- BaGeMoO₆: ML-estimated refractive index ~ 1.88